Q: What does ML-DFT (r2SCAN) give for the (101) surface of Ni2HgCaS4 in I-42m (from the bulk band edges)?
A: The E_vac − E_VBM is 5.4 eV.

Task: estimate the ML-hybrid DFT (HSE06) result for a (2-1-12)-oriented F6GaLuMg surface in No. 149 (from the bulk band edges).
Answer: E_vac − E_VBM 7.1 eV

Q: What does ML-hybrid DFT (HSE06) give for a (110)-oriented O10Sb2Se3 surface in No. 15 (from the bulk band edges)?
A: The E_vac − E_VBM is 7.7 eV.

Task: estimate the ML-hybrid DFT (HSE06) result for a (001)-oriented Ga3N7WZn3 surface in No. 12 (from the bulk band edges).
Answer: E_vac − E_VBM 5.8 eV

Q: What does ML-hybrid DFT (HSE06) give for a (001)-oriented C24H34N2O12 surface in No. 2 (from the bulk band edges)?
A: The E_vac − E_VBM is 6.1 eV.

Q: What does ML-hybrid DFT (HSE06) give for the (10-10) surface of LaAs7O19 in P321 (from the bulk band edges)?
A: The E_vac − E_VBM is 10.5 eV.

Task: estimate the ML-hybrid DFT (HSE06) result for a (0001)-oriented K4N6O12Pt surface in No. 148 (from the bulk band edges).
Answer: E_vac − E_VBM 5.6 eV

Q: What does ML-hybrid DFT (HSE06) give for a (001)-oriented GeO8Sn3 surface in No. 2 (from the bulk band edges)?
A: The E_vac − E_VBM is 8.8 eV.

Task: estimate the ML-hybrid DFT (HSE06) result for the (100) surface of NaLaS2 in Fd-3m (from the bulk band edges).
Answer: E_vac − E_VBM 5.6 eV

Q: What does ML-hybrid DFT (HSE06) give for the (101) surface of RbPb2P5O15 in Pc (from the bulk band edges)?
A: The E_vac − E_VBM is 8.1 eV.

Q: What does ML-DFT (r2SCAN) give for a (102)-oriented AgBe2GaS4 surface in No. 121 (from the bulk band edges)?
A: The E_vac − E_VBM is 6.1 eV.

Task: estimate the ML-hybrid DFT (HSE06) result for a (102)-oriented Cd3S4Zn surface in No. 121 (from the bulk band edges).
Answer: E_vac − E_VBM 6.7 eV

Task: estimate the ML-hybrid DFT (HSE06) result for the (001) surface of NiWO4 in C2 (from the bulk band edges).
Answer: E_vac − E_VBM 8.4 eV

Task: estimate the ML-hybrid DFT (HSE06) result for the (010) surface of Pr2PdO4 in Cmce (from the bulk band edges) (remark: 4f levels left out).
Answer: E_vac − E_VBM 5.8 eV

Task: estimate the ML-hybrid DFT (HSE06) result for the (10-1) surface of C12H8Ag2FeN8 in C2/c (from the bulk band edges).
Answer: E_vac − E_VBM 6.1 eV

Task: estimate the ML-r2SCAN+rVV10 result for a (110)-oriented Al2As6SnZn2 surface in No. 121 (from the bulk band edges).
Answer: E_vac − E_VBM 5.1 eV